Predictions of a model fitted to DFT for real and hypothetical materials (not calculations):

Within ML-r2SCAN, CaMgO2 in Pmc21, #26 is found to have a polaronic hole mass of 7.7 m₀.
CdZnSe2 in Cm, #8 was studied in ML-r2SCAN, where its polaronic hole mass equals 0.58 m₀.
Within ML-r2SCAN, La2BiSbO8 in Cmmm, #65 is found to have a polaronic hole mass of 5.3 m₀.
LaMg2TaN4 in Pmn21 was studied in ML-r2SCAN, where its polaronic hole mass equals 3.50 m₀.
Sr5Cu2O8 in I4/mmm was studied in ML-r2SCAN, where its polaronic hole mass equals 4.0 m₀.
BeCu2GeTe2S2 in C2, #5 was studied in ML-r2SCAN, where its polaronic hole mass equals 0.40 m₀.
SnAgLa3Se7 in P63, #173 was studied in ML-r2SCAN, where its polaronic hole mass equals 1.05 m₀.
Within ML-r2SCAN, lead metastannate in Imma, #74 is found to have a polaronic hole mass of 2.86 m₀.
Y4MgTe7 in P-3m1, #164 was studied in ML-r²SCAN+rVV10 and r²SCAN, where its polaronic hole mass equals 0.58 m₀.
MgCaBaAs2 in Cmc21, #36 was studied in ML-r²SCAN+rVV10 and r²SCAN, where its polaronic hole mass equals 0.52 m₀.
Within ML-r²SCAN+rVV10 and r²SCAN, In2ScSr3Rb3Sb6 in Cm, #8 is found to have a polaronic hole mass of 0.55 m₀.
Na4Se3S in P21, #4 was studied in ML-r²SCAN+rVV10 and r²SCAN, where its polaronic hole mass equals 3.30 m₀.
Within ML-r2SCAN, Si2PtO6 in Pnnm, #58 is found to have a polaronic hole mass of 4.8 m₀.
HfAgYSe4 in Imma, #74 was studied in ML-r2SCAN, where its polaronic hole mass equals 0.50 m₀.
ZrCd6Te3Se5 in R-3m was studied in ML-r²SCAN+rVV10 and r²SCAN, where its polaronic hole mass equals 0.82 m₀.
calcium indium sulfide in P321, #150 was studied in ML-r²SCAN+rVV10 and r²SCAN, where its polaronic hole mass equals 2.66 m₀.
Al2BaSe2S2 in Cccm, #66 was studied in ML-r2SCAN, where its polaronic hole mass equals 1.90 m₀.
Na8SiCO8 in Fmmm, #69 was studied in ML-r2SCAN, where its polaronic hole mass equals 18.0 m₀.
Within ML-r2SCAN, IrPt5O12 in P3m1 is found to have a polaronic hole mass of 3.9 m₀.
Within ML-r2SCAN, KNbS6 in Cc is found to have a polaronic hole mass of 6.0 m₀.
Within ML-r2SCAN, Be2ZnMgTe4 in I-4, #82 is found to have a polaronic hole mass of 0.51 m₀.
CoMgS2 in P21/c, #14 was studied in ML-r²SCAN+rVV10 and r²SCAN, where its polaronic hole mass equals 2.36 m₀.
Within ML-r2SCAN, Hf8Y16S35O5 in Pnma, #62 is found to have a polaronic hole mass of 1.52 m₀.
Cs3BAs2 in C2/c, #15 was studied in ML-r²SCAN+rVV10 and r²SCAN, where its polaronic hole mass equals 3.26 m₀.
Within ML-r²SCAN+rVV10 and r²SCAN, AgBGeTe4 in I-4, #82 is found to have a polaronic hole mass of 0.328 m₀.
Within ML-r2SCAN, RbClO3 in R3m is found to have a polaronic hole mass of 9.1 m₀.
Within ML-r2SCAN, Ca3C3Te in Pccn is found to have a polaronic hole mass of 1.12 m₀.
Within ML-r2SCAN, SrTaSbO6 in P-31c is found to have a polaronic hole mass of 11.0 m₀.
Within ML-r²SCAN+rVV10 and r²SCAN, Sc4Se3S3 in Pmc21, #26 is found to have a polaronic hole mass of 0.63 m₀.
Within ML-r²SCAN+rVV10 and r²SCAN, Ba2SiSe2S2 in P21/m, #11 is found to have a polaronic hole mass of 2.29 m₀.
WMn2NiO6 in R3, #146 was studied in ML-r2SCAN, where its polaronic hole mass equals 6.6 m₀.
Within ML-r²SCAN+rVV10 and r²SCAN, AlPSe3S in P-1, #2 is found to have a polaronic hole mass of 1.31 m₀.